About these data: all values are estimated by a machine-learned model of the named method and are neither calculated nor measured. Some random noise has been added.

The ML-HSE06 result for the binding energy (cost of moving the two defects far apart, all species neutral) of the W_i defect adjacent to S at a site normally held by O in bixbyite In2O3 is 0.4 eV.
ML-HSE06 puts the binding energy (separated minus paired, all defects neutral) for the Na interstitial next to F occupying one C site in SiC (P63mc) at 2.48 eV.
The predicted binding energy (neutral pair relative to its separate neutral parts, positive if bound) for N occupying one O site and Fe at an interstitial site side by side in monoclinic HfO2, using ML-HSE06, is 4.2 eV.
Density functional theory with ML-HSE06 puts the association energy (energy released on pairing, with all species neutral) for a defect pair in SiC (F-43m) with Te on the C sublattice next to a single Cr atom replacing Si at 2.5 eV.
The binding energy obtained with ML-HSE06 for one B atom in an interstitial position and a single S atom replacing O side by side in Cu2O (Pn-3m) (remark: all defects neutral) is 0.2 eV.
For the first-neighbour pair formed by a single Ag interstitial and one Ru atom in an interstitial position in GaN (P63mc), we find the ML-HSE06 neutral-pair binding energy (positive when the pair is more stable than its separate neutral parts) to be 1.60 eV.
Our ML-HSE06 estimate of the pairwise binding energy for the 1NN complex of In occupying one Hf site with an extra Ni atom between lattice sites in HfO2 (Pca21) (remark: all defects neutral) is 5.5 eV.
The ML-HSE06 data give the neutral binding energy (referenced to the two isolated neutral defects, positive if pairing is favoured) for the Ga-on-Al substitution in the first coordination shell of Cl substituting for O in α-Al2O3 as about 1.5 eV.
The neutral complex binding energy for one Nb atom in place of a host Cu atom and the Co-on-Cu substitution in adjacent positions in the Cu2O lattice, according to ML-HSE06, is about 2.2 eV.
For the Cr adatom and a single In atom replacing Mo in adjacent positions in the monolayer MoSe2 lattice, the ML-HSE06 pairing energy (isolated neutral defects minus neutral pair, positive if bound) is 2.7 eV.
The ML-HSE06 result for the pair dissociation energy (energy needed to split the neutral pair into isolated neutral defects) of CdTe with an interstitial Ag atom sitting right next to one S atom in place of a host Te atom is 0.47 eV.
The short answer is that the ML-HSE06 binding energy (energy released when two neutral defects form a neutral pair) for a single Cu atom replacing Ce directly beside the Bi-on-Ce substitution in CeO2 is about 2.21 eV.
Turning to the vanadium-on-W substitution and the Cu_i defect in adjacent positions in the bulk 2H-WSe2 lattice, the ML-HSE06 neutral-pair binding energy (positive when the pair is more stable than its separate neutral parts) amounts to 1.6 eV.
Method: ML-HSE06; property: pair binding strength (energy by which the neutral pair lies below its separate neutral constituents); structure: the Sb-on-O substitution as a nearest neighbour of substitutional Au on the Ti site in tetragonal SrTiO3; value: 4.5 eV.
For a system consisting of Pd at a site normally held by La paired with Na substituting for La at nearest-neighbour distance in hexagonal La2O3 (remark: all defects neutral), the ML-HSE06 binding energy is -0.6 eV.
The ML-HSE06 value of the association energy (energy released on pairing, with all species neutral) for θ-Al2O3 with interstitial H sitting right next to the Sb-on-Al substitution is 1.6 eV.
